Output of a DFT surrogate for known or invented materials (not first-principles results)

The Li(Mg) defect in MgBa2Sb2 (Ibam, #72) (growth conditions most conducive to defect formation) was studied in ML-r2SCAN+rVV10 with HSE06 band edges (remark: further charges may be stable), where its formation energy (EF = Eg/2) equals 0.10 eV.